This document contains no calculations or measurements, only machine-learned estimates of what each named method would give. Some random noise has been added.

Note on interstitial B in the interfacial region of amorphous SnO2/Si(001) (remark: an idealized interface; a learned potential made the glass): interface segregation energy with ML-r2SCAN is -3.8 eV.
If you need the defect-defect binding energy for the 1NN complex of a single vanadium atom replacing Si with an extra Mn atom between lattice sites in SiGe (F-43m) (remark: all defects neutral), ML-HSE06 gives about 1.8 eV.
Estimated neutral binding energy (referenced to the two isolated neutral defects, positive if pairing is favoured) for a defect pair in rhombohedral LaAlO3 with substitutional Sb on the Al site next to the Co interstitial (ML-HSE06): -0.19 eV.
The predicted neutral complex binding energy for the nearest-neighbour configuration of the Se-on-Si substitution and one F atom in place of a host Si atom in SiGe, ordered as zinc blende (the real alloy is random), using ML-HSE06, is about 1.4 eV.
The predicted interfacial work of separation for Pt(111)/rutile-type GeO2(110) with 9.8 atoms/nm² of H between film and substrate (remark: not checked against measurements), using ML-r2SCAN, is about 0.1 J/m².
ML-r2SCAN+rVV10 film-substrate work of separation (including relaxation, with the impurity remaining on the surface where it is more stable) for Ag(111) bonded to rock salt-type TiN(110) with 0.85 ML of Cl in between (remark: this method has passed no lab check, and failed one on pairs that react): about 1.6 J/m².
With ML-HSE06, the binding energy for a complex of Br on the N sublattice and P on the N sublattice at nearest-neighbour separation in BN (F-43m) (remark: all defects neutral) is 1.26 eV.
Applied to substitutional Be at the buried interface of Au (fcc)-covered Si(110) (remark: an idealized interface), ML-r2SCAN gives the best-site segregation energy (interface minus semiconductor interior) as about -1.48 eV.
